At the ML-r²SCAN+rVV10 level, titanium nitride (001)/zinc tungstate (010) (remark: this method failed a lab check) shows a contact angle θ of 115 deg.

According to ML-r²SCAN+rVV10, ruthenium aluminide (110)/molybdenum dioxide (100) (remark: this method failed a lab check) has a contact angle θ of 104 deg.

At the ML-r²SCAN+rVV10 level, nickel monoaluminide (110)/yttrium phosphate (100) (remark: this method failed a lab check) shows a contact angle θ of 130 deg.

At the ML-r²SCAN+rVV10 level, Cu3Au(111)/α-cristobalite-type silica(101) (remark: this method failed a lab check) shows a contact angle θ of 144 deg.

According to ML-r²SCAN+rVV10, sodium(110)/rutile-type titanium dioxide (100) (remark: this method failed a lab check) has a contact angle θ of 4 deg.

According to ML-r²SCAN+rVV10, Ag(001) on ZrSi(210) (FeB structure) (remark: this method failed a lab check) has a contact angle θ of 54 deg.

At the ML-r²SCAN+rVV10 level, Cu(001) on HfSiO4(100) (zircon structure) (remark: this method failed a lab check) shows a contact angle θ of 123 deg.

At the ML-r²SCAN+rVV10 level, CuPd(110)/Zr-terminated calcium zirconate (010) (remark: this method failed a lab check) shows a contact angle θ of 105 deg.

At the ML-r²SCAN+rVV10 level, tungsten(110)/lanthanum oxybromide (001) (remark: this method failed a lab check) shows a contact angle θ of 151 deg.

At the ML-r²SCAN+rVV10 level, CuZn(110)/antimony trioxide (100) (remark: this method failed a lab check) shows a contact angle θ of 141 deg.

At the ML-r²SCAN+rVV10 level, cobalt aluminide (110)/cobalt monosilicide (110) (remark: this method failed a lab check) shows a contact angle θ of 73 deg.

At the ML-r²SCAN+rVV10 level, nickel monoaluminide (110)/zinc metatitanate (0001) (remark: this method failed a lab check) shows a contact angle θ of 111 deg.